Machine-learning estimates, not calculations

Formula	Symmetry	System	Method	Remark	Result
beta-Ga2O3	C2/m	B on Ga's site next to interstitial N	ML-predicted HSE06	shallow levels aren't counted	(4+/3+) transition level below the conduction band 3.73 eV
theta-aluminum oxide	-	Fe-Al pair (Fe_i–Al_i)	ML-predicted HSE06	shallow levels aren't counted	(2+/1+) double donor level below the conduction band 2.02 eV
4H-silicon carbide	-	Cu-Mg pair (Cu_i–Mg_Si)	ML-HSE06	shallow levels aren't counted	(0/1−) acceptor level below the conduction band 2.37 eV